Values estimated by a neural network for known or invented materials

ML-HSE run on VThO₄Cl in C2/m, no. 12, Y(Th) defect (remark: further charges may be stable) finished: acceptor level (0/-1) above Ev = 0.69 eV
ML-r2SCAN+rVV10 with HSE06 band edges run on Zn₂SeO in P-4m2, no. 115, O(Zn) defect (remark: further charges may be stable) finished: acceptor level (0/-1) above Ev = 1.21 eV
ML-HSE run on InCuGeSe₄ in I-4, no. 82, Zn(Ge) defect (remark: further charges may be stable) finished: acceptor level (0/-1) above Ev = 0.22 eV
ML-r2SCAN with HSE06 band edges run on tetragonal NaBH₄ in P4₂/nmc, no. 137, Mg(Na) defect (remark: further charges may be stable) finished: acceptor level (0/-1) above Ev = 7.08 eV
ML-r2SCAN with HSE06 band edges run on TeS in P42/mmc, F on S's site (remark: further charges may be stable) finished: acceptor level (0/-1) above Ev = 0.38 eV
ML-r2SCAN+rVV10 with HSE06 band edges run on PtS₂ in P-3m1, no. 164, N(S) defect (remark: further charges may be stable) finished: acceptor level (0/-1) above Ev = 0.86 eV
ML-DD-RSH-CAM run on ordered SiSe₀.₅S₁.₅ in Cm, no. 8, Al(Si) defect (remark: further charges may be stable) finished: acceptor level (0/-1) above Ev = 1.30 eV
ML-HSE run on Li3PO4 in Pmn21, N on O's site (remark: further charges may be stable) finished: acceptor level (0/-1) above Ev = 3.47 eV